| Crystal | Theory | Remark | ΔV_T [V] |
|---|---|---|---|
| amorphous SiO2/HfO2 with an oxide layer of 75% Ce and 25% Zr | ML-DFT-r2SCAN | a learned potential made the glass; this method failed a lab check; the HfO2 is largely crystalline | -0.44 |
| amorphous SiO2/HfO2 with an oxide layer of 75% Ta and 25% Dy | ML-DFT-r2SCAN | a learned potential made the glass; this method failed a lab check; the HfO2 is largely crystalline | -0.15 |
| a-SiO₂/UO_x/a-HfO₂ | ML-DFT-r2SCAN | a learned potential made the glass; this method failed a lab check; the HfO2 is largely crystalline | -0.26 |
| amorphous SiO₂/HfO₂ with a mixed-oxide dipole layer (75% Ti, 25% Yb) | ML-DFT-r2SCAN | a learned potential made the glass; this method failed a lab check; the HfO2 is largely crystalline | -0.07 |
| amorphous SiO₂/HfO₂ with a mixed-oxide dipole layer (50% Dy, 50% Y) | ML-DFT-r2SCAN | a learned potential made the glass; this method failed a lab check; the HfO2 is largely crystalline | -0.39 |
| amorphous SiO₂/HfO₂ with a mixed-oxide dipole layer (75% Y, 25% Nb) | ML-DFT-r2SCAN | a learned potential made the glass; this method failed a lab check; the HfO2 is largely crystalline | -0.28 |
| amorphous SiO₂/HfO₂ with a mixed-oxide dipole layer (50% Ba, 50% Na) | ML-DFT-r2SCAN | a learned potential made the glass; this method failed a lab check; the HfO2 is largely crystalline | -1.50 |
| amorphous SiO₂/HfO₂ with a mixed-oxide dipole layer (75% Gd, 25% V) | ML-DFT-r2SCAN | a learned potential made the glass; this method failed a lab check; the HfO2 is largely crystalline | -0.34 |
| amorphous SiO₂/HfO₂ with a mixed-oxide dipole layer (75% Dy, 25% Ge) | ML-DFT-r2SCAN | a learned potential made the glass; this method failed a lab check; the HfO2 is largely crystalline | -0.31 |
| amorphous SiO₂/HfO₂ with a mixed-oxide dipole layer (75% Ra, 25% Ce) | ML-DFT-r2SCAN | a learned potential made the glass; this method failed a lab check; the HfO2 is largely crystalline | -0.91 |
| amorphous SiO₂/HfO₂ with a mixed-oxide dipole layer (75% Mg, 25% Zr) | ML-DFT-r2SCAN | a learned potential made the glass; this method failed a lab check; the HfO2 is largely crystalline | -0.28 |
| amorphous SiO₂/HfO₂ with a mixed-oxide dipole layer (75% B, 25% In) | ML-DFT-r2SCAN | a learned potential made the glass; this method failed a lab check; the HfO2 is largely crystalline | -0.13 |
| amorphous SiO₂/HfO₂ with a mixed-oxide dipole layer (75% La, 25% Th) | ML-DFT-r2SCAN | a learned potential made the glass; this method failed a lab check; the HfO2 is largely crystalline | -0.58 |
| amorphous SiO₂/HfO₂ with a mixed-oxide dipole layer (75% In, 25% B) | ML-DFT-r2SCAN | a learned potential made the glass; this method failed a lab check; the HfO2 is largely crystalline | -0.13 |
| amorphous SiO₂/HfO₂ with a mixed-oxide dipole layer (50% Ca, 50% Zr) | ML-DFT-r2SCAN | a learned potential made the glass; this method failed a lab check; the HfO2 is largely crystalline | -0.49 |
| amorphous SiO₂/HfO₂ with a mixed-oxide dipole layer (50% Pa, 50% V) | ML-DFT-r2SCAN | a learned potential made the glass; this method failed a lab check; the HfO2 is largely crystalline | -0.26 |